Surrogate-model predictions for real and hypothetical materials

Within ML-r2SCAN+rVV10, a-Se-As-S (33 at.% As and 33 at.% S, balance Se) (remark: a learned potential made the glass) is found to have a density of 3.8 g/cm^3. Within ML-r2SCAN+rVV10, amorphous tungsten silicon zinc oxide (Si/(W+Si+Zn) = 0.4, Zn/(W+Si+Zn) = 0.1) (remark: a learned potential made the glass) is found to have a density of 4.3 g/cm^3.